## tetragonal Li2TiSnO5 (P4/nmm)
ML-r2SCAN results
effective hole mass along the crystallographic c axis: 6 m_0

## C6H4WCl6O8Zn2 (I-42m)
ML-r2SCAN+rVV10 results
effective hole mass along the crystallographic c axis: 13 m_0

## Na3PaF8 (I4/mmm)
ML-r2SCAN results
effective hole mass along the crystallographic c axis: 6 m_0

## rhombohedral LaAlBi2Te6 (R3m)
ML-r2SCAN+rVV10 results
effective hole mass along the crystallographic c axis: 1.2 m_0

## tetragonal Tl2PbMo2O7 (I4/mmm)
ML-r2SCAN results
effective hole mass along the crystallographic c axis: 4 m_0

## orthorhombic K4Li2AsP (Amm2)
ML-r2SCAN+rVV10 results
effective hole mass along the crystallographic c axis: 8 m_0

## NiGa2O4 (I41/amd)
ML-r2SCAN+U results
effective hole mass along the crystallographic c axis: 4 m_0

## orthorhombic Lu2P4O13 (C2221)
ML-r2SCAN results
effective hole mass along the crystallographic c axis: 8 m_0

## triclinic Sr6Pr6SnO16 (P-1)
ML-r2SCAN results
effective hole mass along the crystallographic c axis: 4 m_0

## orthorhombic Ca4Bi6O13 (Amm2)
ML-r2SCAN results
effective hole mass along the crystallographic c axis: 2.2 m_0

## BaCa2F6 (I4/mmm)
ML-r2SCAN results
effective hole mass along the crystallographic c axis: 5 m_0

## trigonal RbGeClO6 (P312)
ML-r2SCAN results
effective hole mass along the crystallographic c axis: 29 m_0